Machine-learning estimates, not calculations

compound & symmetry & system & functional & result \\
\hline
cubic AsB & - & copper–zirconium complex (Cu$_{\mathrm{i}}$–Zr$_{\mathrm{B}}$) & ML-predicted DFT-HSE06 & E$_{bind}$ (isolated defects minus complex) for Zr$_{\mathrm{B}}$[1+] + Cu$_{\mathrm{i}}$[1+] ⇌ (Zr$_{\mathrm{B}}$–Cu$_{\mathrm{i}}$)[2+] -0.1 eV \\
sapphire (Al$_2$O$_3$) & - & sodium–germanium complex (Na$_{\mathrm{i}}$–Ge$_{\mathrm{Al}}$) & ML-DFT-HSE06 & E$_{bind}$ (isolated defects minus complex) for Fermi level at the conduction band minimum 1.36 eV \\
wurtzite GaN & - & vacancy–chlorine complex (V$_{\mathrm{N}}$–Cl$_{\mathrm{N}}$) & ML-estimated DFT-HSE06 & E$_{bind}$ (isolated defects minus complex) for Cl$_{\mathrm{N}}$[2+] + V$_{\mathrm{N}}$[1+] ⇌ (Cl$_{\mathrm{N}}$–V$_{\mathrm{N}}$)[3+] -0.58 eV \\
cubic O$_3$Y$_2$ & - & iron–silicon complex (Fe$_{\mathrm{i}}$–Si$_{\mathrm{Y}}$) & surrogate DFT-HSE06 & E$_{bind}$ (isolated defects minus complex) for Si$_{\mathrm{Y}}$[1+] + Fe$_{\mathrm{i}}$[3+] ⇌ (Si$_{\mathrm{Y}}$–Fe$_{\mathrm{i}}$)[4+] 0.4 eV \\
monoclinic HfO$_2$ & P2$_1$/c, #14 & copper–copper complex (Cu$_{\mathrm{i}}$–Cu$_{\mathrm{Hf}}$) & ML-estimated DFT-HSE06 & E$_{bind}$ (isolated defects minus complex) for Cu$_{\mathrm{Hf}}$[0] + Cu$_{\mathrm{i}}$[2+] ⇌ (Cu$_{\mathrm{Hf}}$–Cu$_{\mathrm{i}}$)[2+] 1.3 eV \\
zinc-blende AsGa & - & vanadium interstitial defect next to a selenium dopant on an arsenic site & estimated DFT-HSE06 & E$_{bind}$ (isolated defects minus complex) for Se$_{\mathrm{As}}$[1+] + vanadium$_{\mathrm{i}}$[0] + e⁻ ⇌ (Se$_{\mathrm{As}}$–vanadium$_{\mathrm{i}}$)[0] 0.36 eV \\
beta-Ga$_2$O$_3$ & C2/m, #12 & hydrogen–arsenic complex (H$_{\mathrm{i}}$–As$_{\mathrm{O}}$) & ML-estimated DFT-HSE06 & E$_{bind}$ (isolated defects minus complex) for As$_{\mathrm{O}}$[3+] + H$_{\mathrm{i}}$[1+] ⇌ (As$_{\mathrm{O}}$–H$_{\mathrm{i}}$)[4+] -0.79 eV \\
4H-CSi & - & hydrogen–germanium complex (H$_{\mathrm{i}}$–Ge$_{\mathrm{Si}}$) & estimated DFT-HSE06 & E$_{bind}$ (isolated defects minus complex) for neutral defects 0.01 eV \\
bixbyite O$_3$Sc$_2$ & - & molybdenum–lutetium complex (Mo$_{\mathrm{Sc}}$–Lu$_{\mathrm{Sc}}$) & surrogate DFT-HSE06 & E$_{bind}$ (isolated defects minus complex) for neutral defects 0.08 eV \\
wurtzite OZn & P6$_3$mc, #186 & chlorine–arsenic complex (Cl$_{\mathrm{i}}$–As$_{\mathrm{O}}$) & estimated DFT-HSE06 & E$_{bind}$ (isolated defects minus complex) for As$_{\mathrm{O}}$[1+] + Cl$_{\mathrm{i}}$[1+] ⇌ (As$_{\mathrm{O}}$–Cl$_{\mathrm{i}}$)[2+] 0.11 eV \\
diamond cubic Si & - & zinc–antimony complex (Zn$_{\mathrm{Si}}$–Sb$_{\mathrm{Si}}$) & ML-DFT-HSE06 & E$_{bind}$ (isolated defects minus complex) for Fermi level at the valence band maximum 0.54 eV \\
2H-S$_2$W & - & chlorine–zinc complex (Cl$_{\mathrm{i}}$–Zn$_{\mathrm{W}}$) & surrogate DFT-HSE06 & E$_{bind}$ (isolated defects minus complex) for neutral defects 2 eV \\
bixbyite In$_2$O$_3$ & Ia$\bar{3}$, #206 & tantalum–silicon complex (Ta$_{\mathrm{In}}$–Si$_{\mathrm{O}}$) & estimated DFT-HSE06 & E$_{bind}$ (isolated defects minus complex) for Si$_{\mathrm{O}}$[6+] + Ta$_{\mathrm{In}}$[2+] ⇌ (Si$_{\mathrm{O}}$–Ta$_{\mathrm{In}}$)[8+] -2.89 eV \\
ordered Hf$_{0.5}$Zr$_{0.5}$O$_2$ & Pc, #7 & tantalum–beryllium complex (Ta$_{\mathrm{Zr}}$–Be$_{\mathrm{Zr}}$), ordered alloy phase & surrogate DFT-HSE06 & E$_{bind}$ (isolated defects minus complex) for Be$_{\mathrm{Zr}}$[2-] + Ta$_{\mathrm{Zr}}$[1-] ⇌ (Be$_{\mathrm{Zr}}$–Ta$_{\mathrm{Zr}}$)[3-] -0.03 eV \\
zinc-blende GaSb & F-43m & Fe on Ga's site next to Re on Ga's site & estimated DFT-HSE06 & E$_{bind}$ (isolated defects minus complex) for Fe$_{\mathrm{Ga}}$[1-] + Re$_{\mathrm{Ga}}$[0] ⇌ (Fe$_{\mathrm{Ga}}$–Re$_{\mathrm{Ga}}$)[1-] 0.1 eV \\
hafnon (HfO$_4$Si) & - & hydrogen–boron complex (H$_{\mathrm{i}}$–B$_{\mathrm{Hf}}$) & ML-predicted DFT-HSE06 & E$_{bind}$ (isolated defects minus complex) for B$_{\mathrm{Hf}}$[1-] + H$_{\mathrm{i}}$[1+] ⇌ (B$_{\mathrm{Hf}}$–H$_{\mathrm{i}}$)[0] 1.94 eV \\